Task: estimate the ML-DFT-r2SCAN result for Y$_{2}$Mn$_{2}$In (P4/mbm, No. 127).
Answer: width of the photon-energy range with hyperbolic dispersion 0.000 eV